ML-estimated high-frequency dielectric constant [the scandium iodide ScI$_3$] = 4.9